Calculated results with some random noise added

[approximate HSE06] monoclinic HfO2, Mg_Hf-Cu_i complex: -1/-3 level relative to the VBM = 5.88 eV
[approximate r2SCAN] TaN, He_int, WC-type: kinetic barrier to long-range diffusion (along [0 0 1]) = 1.44 eV
[approximate HSE06] β-Ga2O3, N on O's site next to S on O's site: +1/-1 ionization level above the VBM = 2.75 eV
[approximate HSE06] 4H-SiC (P63mc), As on Si's site next to a vacancy of Si (remark: As_Si–v_Si(0) can rearrange into a lower defect; As_Si–v_Si can rearrange into a lower defect): thermodynamic 0/-1 level above the valence band = 1.99 eV
[approximate r2SCAN] InGaAs2, Hf_int carrying total charge +2, ordered zinc-blende: migration barrier (within the (0 0 1) plane) = 1.24 eV
[approximate HSE06] anatase TiO2 (I41/amd), N_O substitutional defect directly beside N occupying one O site (remark: N_O–N_O(+6) may not be converged; a level of N_O–N_O may be missing): position of the +6/+4 level above the VBM = 1.4 eV
[approximate r2SCAN] GaAs (F-43m), migration of interstitial P, zinc-blende, charge -1: kinetic barrier to long-range diffusion (in all three dimensions) = 1.25 eV
[approximate HSE06] HfZrO4 (Pc), W substituting for Hf, an ordered alloy: transition level above valence band (0/-1) = 5.1 eV
[approximate HSE06] α-Al2O3, nearest-neighbour configuration of the Ca-on-Al substitution and one N atom in place of a host O atom: binding energy associated with Ca_Al(-1) + N_O(+1) → Ca_Al–N_O(0) = 1.26 eV
[approximate HSE06] ZnSe (F-43m), N migration by the vacancy mechanism, zinc-blende, on Se's site, paired with a vacancy of Se, charge +1: migration barrier (in all three dimensions) = 3.13 eV
[approximate HSE06] BAs (F-43m), He_i in charge state 0, zinc-blende: migration energy (in all three dimensions) = 1.32 eV
[approximate HSE06] wurtzite GaN, B on Ga's site next to O on N's site: binding energy (positive if they attract) (B_Ga(0) + O_N(+1) → B_Ga–O_N(+1)) = 0.93 eV
[approximate r2SCAN] monoclinic ZrO2, interstitial W in charge state +2: migration barrier (along [1 0 1]) = 3.06 eV
[approximate HSE06] bulk hexagonal BN, N vacancy: thermodynamic 0/-1 level above the valence band = 4.51 eV
[approximate HSE06] rutile GeO2 (P42/mnm), nearest-neighbor pair of Sb substituting for Ge and As substituting for Ge: +2/0 level relative to the VBM = 3.06 eV
[approximate HSE06] diamond cubic Si, complex of C on the Si sublattice and B on the Si sublattice at nearest-neighbour separation: complex binding energy for total charge -1 = -0.7 eV
[approximate HSE06] bixbyite Sc2O3, hydrogen atom at an interstitial site beside a hydrogen atom at an interstitial site: reaction energy gain for H_i(-1) + H_i(+1) → H_i–H_i(0) = 0.42 eV
[approximate HSE06] zinc-blende SiGe, F interstitial as a nearest neighbour of the B-on-Ge substitution, an ordered alloy (remark: B_Ge–F_i(0) can rearrange into a lower defect; B_Ge–F_i can rearrange into a lower defect): transition level for 0/-2 relative to the VBM = 0.74 eV
[approximate HSE06] rhombohedral LaAlO3, N substituting for O in the first coordination shell of one Mg atom in place of a host Al atom: +3/+2 thermodynamic level (from VBM) = 1.18 eV
[approximate HSE06] diamond, 1NN complex of substitutional Si on the C site with C at an interstitial site: complex binding energy, Si_C(0) + C_i(-2) → Si_C–C_i(-2) = 3.48 eV
[approximate HSE06] quartz (SiO2) (P3221), nearest-neighbor pair of a Sn_Si substitution and C substituting for Si: +1/0 charge-state transition energy above the VBM = 0.73 eV
[approximate HSE06] bixbyite In2O3, substitutional Si on the In site next to Zn occupying one In site: +1/0 level relative to the VBM = 1.14 eV
[approximate r2SCAN] AlN (P63mc), interstitial Au atom carrying total charge -1, wurtzite: rate-limiting migration barrier (within the (0 0 1) plane) = 0.04 eV
[approximate HSE06] hafnon (HfSiO4), Si_Hf-H_i complex: +1/-1 level relative to the VBM = 3.29 eV
[approximate HSE06] hexagonal La2O3 (P-3m1), complex of substitutional Ge on the La sublattice and N on the O site (remark: Ge_La–N_O(+8) may not be converged; Ge_La–N_O(+6) may not be converged): position of the +8/+6 level above the VBM = -0.29 eV
[approximate HSE06] wurtzite ZnO, nearest-neighbour configuration of the Sn_Zn substitutional defect and Cl occupying one O site: pair binding energy (Cl_O(+1) + Sn_Zn(+2) → Cl_O–Sn_Zn(+3)) = -1.48 eV
[approximate HSE06] rutile SnO2, Ga on Sn's site next to In on Sn's site: binding energy for Ga_Sn(0) + In_Sn(-1) → Ga_Sn–In_Sn(-1) = 0.07 eV
[approximate HSE06] InGaZnO4 (P2/m), Zn-on-Ga substitution and the In monovacancy on neighbouring sites, an ordered alloy (remark: Zn_Ga–v_In(0) can rearrange into a lower defect; the host may rearrange around Zn_Ga–v_In(0); Zn_Ga–v_In can rearrange into a lower defect; the host may rearrange around v_In(0)): reaction energy gain for Zn_Ga(0) + v_In(0) → Zn_Ga–v_In(0) = 0.86 eV
[approximate HSE06] sinoite (Si2N2O), P_Si-H_i complex (remark: some electrons of P_Si–H_i(-4) may be the host's own; P_Si–H_i(-4) may not be converged; the host may rearrange around P_Si–H_i(-4)): ε(-2/-4) above the valence band maximum = 6.25 eV
[approximate r2SCAN] CdTe, diffusing Ru interstitials in the +2 charge state, zinc-blende, unpaired electrons: 4 (remark: The search reached its limit of time before it had tried every likely hop, so a lower path is likelier than usual): migration barrier (in all three dimensions) = 0.12 eV
[approximate HSE06] 2H-WSe2, Ta_W substitution paired with a missing W atom: charge-conserving binding energy for Ta_W(-1) + v_W(0) → Ta_W–v_W(-1) = 0.33 eV
[approximate HSE06] β-Si3N4, nearest-neighbour pair of the P_Si substitutional defect and Ge substituting for Si (remark: Ge_Si–P_Si(-3) has rearranged away from the named sites; some electrons of Ge_Si–P_Si(-3) may be the host's own; Ge_Si–P_Si(-5) has rearranged away from the named sites; some electrons of Ge_Si–P_Si(-5) may be the host's own; Ge_Si–P_Si(-5) may not be converged): position of the -3/-5 level above the VBM = 5.5 eV